single-layer phosphorene/In(101) interface by ML-r2SCAN+rVV10 -> unrelaxed work of separation 0.51 J/m²
single-layer SnS2/ZrSiS interface by ML-r2SCAN+rVV10 -> unrelaxed work of separation 0.24 J/m²